These calculated values have been blurred a little, so none is exact.

Approximate r²SCAN puts the migration barrier Em in the [0 1 0] direction for interstitial Cl diffusion in θ-aluminum oxide (+1 charge state) at about 0.14 eV.
Q: What is the approximate HSE06 transition level ε(+1/0) measured from the VBM for O_i in α-aluminum oxide? A: about 1.02 eV.
If approximate HSE06 is used for interstitial Ni diffusion in hexagonal boron nitride (neutral), the resulting E_mig within the (0 0 1) plane is 0.20 eV.
Our approximate HSE06 estimate of the transition level ε(0/−1) measured down from the CBM for Sc on Zr's site next to a vacancy of O in monoclinic ZrO2 (P21/c) is about 0.75 eV.
What does approximate r2SCAN with HSE06 band edges give for the EF − Ev at the interface of W/CdSe (10-10) (remark: this method failed a lab check: a barrier's change between two contacts on one III–V crystal; this method failed a lab check: a barrier's change between two nitrides or other such compounds on Si or Ge)? about 2.22 eV.
Approximate HSE06 puts the migration barrier Em in the [0 0 1] direction for interstitial Sn diffusion in zircon-type ZrSiO4 (+4 charge state) (remark: In r2SCAN a form with the displaced host atom further from the guest, or the host further rearranged, lies up to 0.6 eV below the lowest compact form) at 0.80 eV.
For substitutional B on Ge or Si sites at the Si0.75Ge0.25/Si(001) interface (areal density 1.69 × 10¹⁴ cm⁻²) (remark: the alloy is an ordered stand-in), approximate HSE06 gives the segregation energy relative to bulk silicon as -0.11 eV.
Note that the approximate r²SCAN work per unit area to separate the interface without relaxation for crystalline Mo3NbN4 on top of a-Al2O3, with 4.5 O/nm² at the interface (remark: a learned potential made the glass) is about 3.17 J/m2.
What does approximate r²SCAN give for the Gibbs energy of GB segregation of the Hf impurity in HCP Co at T = 600 K? about -0.58 eV.
When the Si_Hf–H_i pair in HfO2 (hafnia) (Pca21, #29) is treated with approximate r²SCAN, the metastable transition level ε(0/−1) measured from the VBM is about 2.50 eV.
Q: What is the approximate HSE06 transition level ε(+1/0) measured from the VBM for Si on Hf's site next to a vacancy of Hf in HfZrO4 (Pc, an ordered alloy) (remark: Si_Hf–v_Hf(+1) can rearrange into a lower defect; the host may rearrange around Si_Hf–v_Hf(+1); a lower state of Si_Hf–v_Hf(+1) may be missing; the host may rearrange around Si_Hf–v_Hf(0))? A: 1.08 eV.
For As for Si in plane 3 (site 3, with 4 Si as neighbours) at a contact of amorphous Y0.33Si0.67 on Si, sample 4, the approximate r2SCAN (VASP, relaxed) E_seg relative to the bulk is -0.37 eV.
Modelling a Σ = 3 (111) boundary in molybdenum with one O_Mo per 2× cell at the site of large free volume with approximate r2SCAN (Ansatz, on a learned potential's structure, coarse mesh), one finds that the GB segregation energy E_seg per defect is about -2.11 eV.
When the N_O–H_i pair in hafnon (hafnium silicate) is treated with approximate r²SCAN, the E_bind (positive = bound) for (N_O-H_i)^{+2} formed from N_O^{+1} + H_i^{+1} is 0.55 eV.
The approximate r2SCAN+rVV10 value of the separation work for rhombohedral TeO3 (10-11) with a hexagonal ZrNi3 (10-10) overlayer (remark: this method failed a lab check: work of separation) is 6.15 J/m2.
